Machine-learning estimates, not calculations

{"formula": "ZrO2", "sg": "P21/c", "case": "Ti migration by the interstitial mechanism, monoclinic, charge +3", "xc": "surrogate DFT-r2SCAN", "migration barrier [eV]": 2.41}
{"formula": "rhombohedral LiTaO3", "sg": "R3c", "case": "V_O-mediated Se_O diffusion, +2 charge state", "xc": "surrogate DFT-r2SCAN", "migration barrier [eV]": 2.38}
{"formula": "rutile GeO2", "sg": "P4_2/mnm", "case": "V_Ge-mediated Cu_Ge diffusion, -6 charge state", "xc": "ML-predicted DFT-HSE06", "migration barrier [eV]": 2.22}
{"formula": "zincblende ZnTe", "sg": "F-43m", "case": "Br diffusing interstitially, +3 charge state", "xc": "surrogate DFT-HSE06", "migration barrier [eV]": 1.09}
{"formula": "fluorite-type CaF2", "sg": "Fm-3m", "case": "Pd diffusing interstitially, +2 charge state", "xc": "surrogate DFT-r2SCAN", "migration barrier [eV]": 2.14}
{"formula": "zincblende ZnSe", "sg": "F-43m", "case": "La diffusing interstitially, +3 charge state", "xc": "ML-estimated DFT-r2SCAN", "migration barrier [eV]": 1.27}
{"formula": "wurtzite BeO", "sg": "P6_3mc", "case": "V_O-mediated P_O diffusion, -1 charge state", "xc": "ML-DFT-r2SCAN", "migration barrier [eV]": 5.05}
{"formula": "diamond-cubic C", "sg": "Fd-3m", "case": "Ti diffusing interstitially, +1 charge state", "xc": "ML-predicted DFT-HSE06", "migration barrier [eV]": 1.87}
{"formula": "β-Si3N4", "sg": "P6_3/m", "case": "Mn diffusing interstitially, +1 charge state", "xc": "estimated DFT-r2SCAN", "migration barrier [eV]": 0.19}
{"formula": "CdTe", "sg": "F-43m", "case": "Co migration by the interstitial mechanism, zinc-blende, charge -1", "xc": "ML-estimated DFT-r2SCAN", "migration barrier [eV]": 0.59}
{"formula": "Y3Al5O12", "sg": "Ia-3d", "case": "Hf migration by the interstitial mechanism, garnet, charge +2", "xc": "ML-DFT-r2SCAN", "migration barrier [eV]": 1.37}
{"formula": "zincblende GaSb", "sg": "F-43m", "case": "Ti diffusing interstitially, +4 charge state", "xc": "ML-estimated DFT-r2SCAN", "migration barrier [eV]": 1.44}